Output of a DFT surrogate for real and hypothetical materials:

Formula	Space group	Functional	Result
cubic Tm3InO6	Ia-3	ML-HSE06, on the structure from r2SCAN+rVV10	electronic contribution to the dielectric constant 3.71
trigonal MnInAlF6	P312	ML-r2SCAN+U and HSE06	electronic contribution to the dielectric constant 2.33
VMoTe2Cl2	P3m1	ML-HSE06 hybrid DFT	electronic contribution to the dielectric constant 8.8
orthorhombic K5Ta(CN)8	Pnma	ML-HSE06 hybrid DFT	electronic contribution to the dielectric constant 2.39
orthorhombic Y2CrSbO7	Imma	ML-r2SCAN+U and HSE06	electronic contribution to the dielectric constant 4.07
orthorhombic La3InTe6	P21212	ML-HSE06 hybrid DFT	electronic contribution to the dielectric constant 10.3
orthorhombic Gd2Si3O9	C222	ML-HSE06 hybrid DFT	electronic contribution to the dielectric constant 2.98
tetragonal LuGeSbO6	P42nm	ML-r2SCAN meta-GGA	high-frequency dielectric constant ε_∞ (r2SCAN) 4.02
triclinic Rb4Y3InO8	P-1	ML-r2SCAN meta-GGA	high-frequency dielectric constant ε_∞ (r2SCAN) 3.49
triclinic SbAs7O20	P1	ML-HSE06 hybrid DFT	electronic contribution to the dielectric constant 3.27
cubic In3Sb5O12	I-43m	ML-r2SCAN meta-GGA	high-frequency dielectric constant ε_∞ (r2SCAN) 5.01
monoclinic NaAlSe2	C2/c	ML-HSE06 hybrid DFT	electronic contribution to the dielectric constant 4.47
MgZn3Se4	P-43m	ML-r2SCAN meta-GGA	high-frequency dielectric constant ε_∞ (r2SCAN) 5.76
triclinic CsBi2Br7	P-1	ML-HSE06 hybrid DFT	electronic contribution to the dielectric constant 4.15
tetragonal CuFeCrSe4	I-4	ML-r2SCANh	electronic contribution to the dielectric constant 11.0
Lu2NiO5	C2/c	ML-r2SCAN+U and HSE06	electronic contribution to the dielectric constant 5.60
SiC4N4H10	C2/c	ML-r2SCAN and HSE06	electronic contribution to the dielectric constant 2.46
triclinic Ra4MgMnCdTe7	P-1	ML-HSE06, on the structure from r2SCAN+rVV10	electronic contribution to the dielectric constant 6.15
rhombohedral BiSb3S6	R-3m	ML-r2SCAN and r2SCAN+rVV10	electronic contribution to the dielectric constant 13.7
tetragonal Nb3Co2RhO12	I-42m	ML-HSE06 hybrid DFT	electronic contribution to the dielectric constant 7.10
orthorhombic Ba3NbVO7(O2)	I222	ML-HSE06 hybrid DFT	electronic contribution to the dielectric constant 3.44
C5H11NO2S	P1	ML-r2SCAN+rVV10 and HSE06	electronic contribution to the dielectric constant 2.53
monoclinic BeSbBS4	P21	ML-r2SCAN and r2SCAN+rVV10	electronic contribution to the dielectric constant 6.53
trigonal NiW2Se4Cl2	P-3m1	ML-r2SCAN+rVV10 and HSE06	electronic contribution to the dielectric constant 9.4